Estimated by a model fitted to DFT

formula, theory, work of separation [J/m²]
P3121 Te(10-10) on Pnma ThSe2(100), ML-r²SCAN+rVV10, 0.2